BaSnO₂ (barium tin oxide) [P2₁/c] was studied in ML-r2SCAN, where its elastic stiffness constant C12 equals 34 GPa.